Approximate values from a learned model for materials that may not exist (not first-principles results)

ML-r2SCAN predicts that KSrGdWO6 in F-43m has a mean electron mass of 0.7 m_e.

ML-r2SCAN+rVV10 predicts that NaBrF in I4/mmm has a mean electron mass of 0.8 m_e.

ML-r2SCAN+U gives Mg₂FeRuO₆ in R3, #146 a mean electron mass of 3 m_e.

ML-r2SCAN+rVV10 predicts that CaMgInSiSb in P3m1, #156 has a mean electron mass of 0.4 m_e.

ML-r2SCAN+rVV10 predicts that Na₂PbUTe₄ in P2/m, #10 has a mean electron mass of 6 m_e.

ML-r2SCAN+rVV10 gives Cs₂AgAuBr₂Cl₄ in I4/mmm, #139 a mean electron mass of 0.3 m_e.

ML-r2SCAN+U predicts that Sn2VO6 in P21 has a mean electron mass of 4 m_e.

ML-r2SCAN predicts that RbLa(SO₄)₂ in C2/c, #15 has a mean electron mass of 36 m_e.

ML-r2SCAN+U predicts that Li₇Mn₅O₁₂ in P-1, #2 has a mean electron mass of 5 m_e.

ML-r2SCAN+rVV10 predicts that Hg₄Ga₂Te₆IBr in P1, #1 has a mean electron mass of 0.15 m_e.

ML-r2SCAN+rVV10 predicts that Na₂Re₄Tc₂Ag₂O₂₃ in P2₁2₁2₁, #19 has a mean electron mass of 16 m_e.

ML-r2SCAN gives Li5ScO4 in P1 a mean electron mass of 1.7 m_e.

ML-r2SCAN+rVV10 gives YAu₃S₃ in Im-3, #204 a mean electron mass of 0.4 m_e.

ML-r2SCAN+rVV10 gives Ca₄SbPI₂ in P2/m, #10 a mean electron mass of 0.4 m_e.

ML-r2SCAN+U predicts that Al₂WO₆ in P-31m, #162 has a mean electron mass of 1.9 m_e.

ML-r2SCAN gives TlReF₆ in R-3m, #166 a mean electron mass of 15 m_e.

ML-r2SCAN+U predicts that MgCuAs₂O₇ in P2₁/c, #14 has a mean electron mass of 21 m_e.

ML-HSE06 with spin-orbit coupling where it matters, over all directions predicts that In₄GeAs₂Se in I-42m, #121 has a mean electron mass of 0.05 m_e.

ML-r2SCAN+rVV10 gives KLaCdCl6 in Cm a mean electron mass of 5 m_e.

ML-r2SCAN+rVV10 gives Ag₁₂As₄Br₇ClF₂₄ in R3m, #160 a mean electron mass of 0.5 m_e.

ML-r2SCAN+rVV10 predicts that Rb₃Na₉Sc₄Br₂₄ in Pn-3, #201 has a mean electron mass of 20 m_e.

ML-r2SCAN gives Hf₇VO₁₆ in P1, #1 a mean electron mass of 20 m_e.

ML-r2SCAN gives MgZnScAlS₅ in Pm, #6 a mean electron mass of 0.7 m_e.

ML-r2SCAN+rVV10 predicts that SnPbI4 in Pnma has a mean electron mass of 0.5 m_e.